At the ML-r2SCAN+U+rVV10 level, ScTlRh2F12 (scandium thallium rhodium fluoride) (R3m, no. 160) shows a mh of 13 m₀.